Estimated by a model fitted to DFT

Crystal & Functional & Remark & Work of interfacial separation [J m-2] \\
\hline
MgB$_{2}$(10$\bar{1}$0) (P6/mmm) on Y$_{2}$C(0001) (R$\bar{3}$m) & ML-estimated r2SCAN+rVV10 & - & 3.73 \\
PdCu$_{3}$(100) (Pm$\bar{3}$m) on TiO$_{2}$(112) (I4$_{1}$/amd) & ML-estimated r2SCAN+rVV10 & this method failed a lab check: work of separation & 0.97 \\
ZrS(001) (P4/nmm) on ZrB$_{12}$(100) (Fm$\bar{3}$m) & ML-estimated r2SCAN+rVV10 & - & 2.1 \\
Fm-3m Cu(110) on P63/mmc AuSn(10-10) & ML-estimated r2SCAN+rVV10 & - & 2.23 \\
Im-3m Na(100) on P-4m2 InGaAs2(100) [zincblende (110)] & ML-estimated r2SCAN+rVV10 & this method failed a lab check: work of separation & 0.87 \\
CuAl$_{2}$(101) (I4/mcm) on RbBr(100) (Fm$\bar{3}$m) & ML-estimated r2SCAN+rVV10 & this method failed a lab check: work of separation & 0.26 \\
Yb(111) (Fm$\bar{3}$m) on ScB$_{2}$(0001) (P6/mmm) & ML-estimated r2SCAN+rVV10 & - & 3.87 \\
Fm-3m Au(100) on Imma Zn2SnO4(001) [spinel (100)] & ML-estimated r2SCAN+rVV10 & this method failed a lab check: work of separation & 1.32 \\
CsF(110) (Fm$\bar{3}$m) on CdS(110) (F$\bar{4}$3m) & ML-estimated r2SCAN+rVV10 & - & 0.76 \\
Fddd Ag2SeO4(001) on Pnma BaCO3(100) & ML-estimated r2SCAN+rVV10 & - & 0.72 \\
MgAg(111) (Pm$\bar{3}$m) on Ta(100) (Im$\bar{3}$m) & ML-estimated r2SCAN+rVV10 & - & 3.06 \\
TiSi$_{2}$(010) (Cmcm) on GdAlO$_{3}$(100) (Pnma) & ML-estimated r2SCAN+rVV10 & this method failed a lab check: work of separation & 1.8 \\
P4/mmm NbRu(111) on I4/mmm Gd2BiO2(103) & ML-estimated r2SCAN+rVV10 & - & 2.6 \\
P-3m1 ZrTe2(0001) on Pmc21 ScAlN2(100) [wurtzite (11-20)] & ML-estimated r2SCAN+rVV10 & this method failed a lab check: work of separation & 0.67 \\
Nb$_{2}$Se$_{3}$(10$\bar{1}$) (P2$_{1}$/m) on BaTiO$_{3}$(110) (P4mm) & ML-estimated r2SCAN+rVV10 & this method failed a lab check: work of separation & 0.7 \\
AuBr(001) (P4$_{2}$/ncm) on MgSiAs$_{2}$(101) (I$\bar{4}$2d) & ML-estimated r2SCAN+rVV10 & - & 0.29 \\